Values estimated by a neural network for real and hypothetical materials (not simulated directly).

Within ML-r²SCAN, CsZrO5V in Pna2_1, no. 33 is found to have a B_0 of 55 GPa.
Ag(111) on Ca-ended CaZrO3(010) (orthorhombic perovskite structure) was studied in ML-r2SCAN+rVV10 (remark: this method failed a lab check), where its work of interfacial separation per unit area equals 0.8 J m⁻².
A dilute Cr dopant in Sb in R-3m, no. 166 was studied in ML-r2SCAN+rVV10, where its solution enthalpy referenced to the pure solute element equals 1.0 eV.
Within ML-r2SCAN+rVV10 with HSE06 band edges, P63/mmc MgMoN2(0001) on Cmcm Ta3N5(110) is found to have a VBO (MgMoN2 relative to Ta3N5) of 2.3 eV.
Within ML-r2SCAN+rVV10 with HSE06 band edges, a film of KF(100) on Te(10-10) is found to have a VBO (KF relative to Te) of -3.6 eV.
Zn0.375Cd0.625S0.0625Se0.9375/In0.1875Al0.8125As0.5Sb0.5 on InP(001) was studied in ML-HSE06 with spin–orbit coupling (remark: this method failed a lab check), where its CBO (In0.1875Al0.8125As0.5Sb0.5 relative to Zn0.375Cd0.625S0.0625Se0.9375) equals 0.9 eV.
Li on Ca's site in CaPdP2S7 in Imma was studied in ML-HSE (remark: further charges may be stable), where its (-/0) level relative to the valence band maximum equals 0.2 eV.
Within ML-r²SCAN, PtNi2Mg8 in C2/m, no. 12 is found to have a B_0 of 62 GPa.
Within ML-r²SCAN, Au2Ta3N in P4_132, no. 213 is found to have a modulus of rigidity of 113 GPa.
Within ML-r2SCAN+rVV10, the (100) surface of AgBr·2H2O in P2_1/c, no. 14 (from the bulk band edges) is found to have an ionisation energy of 6.2 eV.
Within ML-r2SCAN+rVV10, In6AlAs7 in P-31c is found to have a B_0 of 61 GPa.
Within an ML model of the study of a defect (r2SCAN+rVV10, against HSE06's band edges), interstitial C in Hg2CdTe2Se in Cmc21 (remark: further charges may be stable) is found to have a ΔH_f of the defect at E_F = E_VBM + E_g/2 in its most favorable growth limit of 4.1 eV.